# Output of a DFT surrogate for real and hypothetical materials

compound  symmetry  system  functional  result
BiRu6S8  C2221, no. 20  (110) surface  ML-DFT-r2SCAN  r2SCAN-calculated oxygen adsorption energy ΔE_O 0.70 eV
SrIrSb  C2/m  -  ML-r2SCAN+rVV10  modulus of rigidity (G) 28.2 GPa